Estimated by a model fitted to DFT

* iron (110)/Pd7Se4 (100) stack: ML-r²SCAN+rVV10 work of separation 2.97 J/m2
* Zr3Te (110)/MgAl2C2 (0001) stack: ML-r²SCAN+rVV10 (remark: this method failed a lab check: work of separation) work of separation 3.18 J/m2
* Pm-3m ScAl3(100) on I4/mmm Bi2O2Se(101): ML-r²SCAN+rVV10 (remark: this method failed a lab check: work of separation) work of separation 1.28 J/m2
* nickel (111)/Hf-ended hafnium diboride (0001) (aluminium diboride type) interface: ML-r²SCAN+rVV10 (remark: this method has passed no lab check, and failed one on pairs that react) work of separation 5.38 J/m2
* Cu3Au (111)/BaAu2O4 (110) stack: ML-r²SCAN+rVV10 (remark: this method failed a lab check: work of separation) work of separation 1.63 J/m2
* tantalum disulfide (0001)/Pt2Ge (11-21) stack: ML-r²SCAN+rVV10 work of separation 1.13 J/m2
* TaNi2 (001)/HoMg (100) stack: ML-r²SCAN+rVV10 work of separation 3.62 J/m2
* dimolybdenum nitride (101)/potassium uranate (001) stack: ML-r²SCAN+rVV10 (remark: this method failed a lab check: work of separation) work of separation 1.8 J/m2